Estimated by a model fitted to DFT

Task: estimate the ML-HSE06 result for the Li_Zn-Zr_Zn pair in zinc-blende ZnSe.
Answer: binding energy for E_F pinned at mid-gap 0.79 eV

Q: What does ML-predicted HSE06 give for P substituting for O and the C-on-Zr substitution on neighbouring sites in zircon, ZrSiO4?
A: The defect-pair binding energy for C_Zr(0) + P_O(+1) → C_Zr–P_O(+1) is 3.11 eV.